ML-DFT (r2SCAN) predicts that tetragonal NbPt6Y (P4/mmm) has a hyperbolic bandwidth of 0.000 eV. ML-DFT (r2SCAN) predicts that tetragonal Al2ZnY3 (P4/mmm) has a hyperbolic bandwidth of 0.000 eV. ML-DFT (r2SCAN) predicts that tetragonal In2Mn2Sc6Mg3Si8 (P4/mbm) has a hyperbolic bandwidth of 0.000 eV. ML-DFT (r2SCAN) predicts that monoclinic Zn3AgY (P21/m) has a hyperbolic bandwidth of 0.000 eV.